Approximate values: calculated results with some random noise added.

Approximate r2SCAN with HSE06 band edges predicts the φBp for RuSb deposited on InP(001) (remark: this method failed its lab check) to be about 1.14 eV.
Question: For the Be-on-Ga or Be-on-In substitutional defect at the interface of In0.5Ga0.5As on (001) InP (1.43×10¹⁴/cm²), what is the partition energy in In0.5Ga0.5As relative to InP in approximate r2SCAN? Answer: about -0.23 eV.
Using approximate r2SCAN+rVV10 with HSE06 band edges, we find that the valence-band edge of the bottom layer above that of the top layer for a bilayer with PdS2 on top of BiTeI (remark: this method failed a lab check: barrier for holes) is 0.1 eV.
[approximate HSE06 + spin-orbit coupling] The conduction-band edge of the second layer above that of the first layer for Si1−xGex (x = 0.65625)/Si1−xSnx (x = 0.0625) on Si0.9375Sn0.0625(110) is about -0.4 eV.
Going by approximate HSE06, the (2−/0) CTL above the VBM for the (C_N–H_i) defect complex in zinc-blende BN should be 5.1 eV.
For a-Si0.7Mg0.3O1.7 in contact with GaN (remark: a learned potential made the glass), the approximate r2SCAN with hybrid band edges hole barrier height is 1.8 eV.
The ΔE (substituting for Si in bulk Si0.75Ge0.25, relative to the main interface site) that approximate HSE06 assigns to Sn in place of Ge or Si at the interface of Si0.75Ge0.25 on Si(001) (1.69×10¹⁴ per cm²) (remark: the alloy is an ordered stand-in) is 0.0 eV.
The value we adopt for the approximate r2SCAN segregation energy from bulk Si of interstitial H at the Si0.5Ge0.5/Si(110) interface (1.19×10¹⁴/cm²) (remark: the alloy is an ordered stand-in) is 0.09 eV.
The entry for the W(100)/1L-WSi2N4 contact records the approximate r2SCAN+rVV10 unrelaxed work of separation W_sep as 1.1 J m-2.
Our approximate HSE06 estimate of the pairing energy (Fermi energy at the valence band edge, positive means attraction) for the (N_O–Sn_In) defect complex in indium gallium zinc oxide InGaZnO4 (#10, modeled as an ordered alloy) (remark: N_O–Sn_In(+5) may not be converged; N_O(+5) may not be converged) is about -1.43 eV.
Approximate r2SCAN puts the ΔE_seg (deepest site) for Mo with Te in solid solution (500 K) at -1.6 eV.
For the (F_O–Zr_Sc) defect complex in cubic Sc2O3, the approximate PBE0 (+/2+) CTL above the VBM is 5.09 eV.
Checked the approximate HSE06 pairing energy (neutral defects, positive means attraction) for the (B_Ga–H_i) defect complex in zinc-blende GaAs (#216) and got about 0.77 eV.
